Estimates for ideal, clean interfaces

Pa-3 CuS2 (100) covered by P4/nmm ZrSiSe (001); surrogate r²SCAN+rVV10; W_sep: 0.3 J m-2
Pa-3 CuS2(110) on P21/c Pt5Se4(001); surrogate r²SCAN+rVV10; W_sep: 0.7 J m-2